Neural-network predictions for materials that may not exist (not first-principles results)

ML-HSE predicts that a Mn5Ca5Sb4Cl2O15(11-20) slab (#176) (from the bulk band edges) has an ionization potential of 4.62 eV.

ML-r2SCAN+rVV10 gives tetragonal Ti4O5 (101) deposited on cubic BaO (100) (remark: this method failed a lab check) a work of separation per unit area of 1.99 J m-2.

ML-HSE06 with spin–orbit coupling predicts that the Si0.46875Ge0.40625Sn0.125/Si0.3125Ge0.6875 heterojunction, coherently strained to (110)-oriented Si0.875Ge0.125 (remark: this method failed a lab check) has a ΔEc (Si0.3125Ge0.6875 relative to Si0.46875Ge0.40625Sn0.125) of 0.28 eV.

ML-r²SCAN gives the largely disordered AlIr–a-HfO2 interface (remark: a learned potential made the glass) a W_sep (unrelaxed) of 3.13 J m-2.

ML-HSE gives YbHSe (#187) an estimated band gap of 1.57 eV.

ML-r²SCAN predicts that the cobalt strontium oxide Co2SrO4 (#88) has an average linear thermal expansion coefficient at room temperature of 7.8 ×10⁻⁶ K⁻¹.

ML-r²SCAN gives GaB2 (Cmcm) a B0 of 145 GPa.

ML-r²SCAN gives Tm3Mn3Fe4Ge4Sb (Pm-3m) an average linear thermal expansion coefficient at room temperature of 14.4 ×10⁻⁶ K⁻¹.

ML-HSE gives BaV2O6H (#6) a high-frequency relative permittivity of 4.00.

ML-r²SCAN predicts that Mg3O2Se (#36) has an average linear thermal expansion coefficient at room temperature of 6.0 ×10⁻⁶ K⁻¹.

ML-HSE06 with spin–orbit coupling gives the Zn0.0625Mg0.9375S0.4375Se0.5625/In0.75Al0.25As0.5P0.5 heterojunction, coherently strained to (001)-oriented InP (remark: this method failed a lab check) a ΔEv (Zn0.0625Mg0.9375S0.4375Se0.5625 relative to In0.75Al0.25As0.5P0.5) of -1.59 eV.

ML-r2SCAN+rVV10 gives monoclinic HfO2 (111) deposited on tetragonal SnF4 (001) (remark: this method failed a lab check) a work of separation per unit area of 0.62 J m-2.

ML-r²SCAN predicts that a PdCu3 contact to Cd2SeTe (001) has an interface energy per unit area of 0.78 J m-2.

ML-r²SCAN predicts that the (0001) facet of beryllium aluminum arsenide Be3AlAs (#166) has a work function of 4.52 eV.

ML-r²SCAN predicts that KSn intermetallic (#142) has a hole effective mass mp* of 0.74 mₑ.

ML-HSE06 with spin–orbit coupling predicts that the InP/Al0.625Ga0.375P0.3125Sb0.6875 heterojunction, coherently strained to (110)-oriented InP (remark: this method failed a lab check) has a ΔEc (Al0.625Ga0.375P0.3125Sb0.6875 relative to InP) of 0.56 eV.

ML-HSE predicts that the Cl_S defect in silver iron sulfide Ag2Fe4S7 (#4) (remark: further charges may be stable) has a (1+/0) charge transition level above the VBM of 1.25 eV.

ML-r2SCAN+rVV10 gives Rh (111) on a LiYF4 (101) substrate (remark: this method failed a lab check) an interface separation energy of 0.54 J m-2.

ML-r2SCAN+rVV10 gives a-Sn–Al–Ga–O (28.2 at.% Sn, 4.5 at.% Al, 1.7 at.% Ga and 65.6 at.% O) (remark: a learned potential made the glass) a mass density (ρ) of 6.23 g/cc.

ML-r2SCAN+D3 gives a-GeSe (atomic ratio Ge:Se = 47:53) (remark: a learned potential made the glass) an E_form of -0.15 eV atom⁻¹.

ML-r²SCAN predicts that Sc6Mg2Zn intermetallic (#139) has an ωp of 2.23 eV.

ML-r²SCAN gives Fe2Ag7Rh intermetallic (#12) a B0 of 120 GPa.

an ML model of a dielectric-dependent hybrid with spin–orbit coupling predicts that NaNbO3/PbHf0.25Ti0.75O3 on SrTiO3(001) (remark: this method failed a lab check) has a ΔEv (NaNbO3 relative to PbHf0.25Ti0.75O3) of -1.22 eV.

ML-r2SCAN with HSE06's shift gives a-Ti–Si–O–N (32.1 at.% Ti, 6.1 at.% Si, 32.8 at.% O and 29.1 at.% N) (remark: a learned potential made the glass; this method failed a lab check) an estimated band gap energy by the Tauc method of 3.03 eV.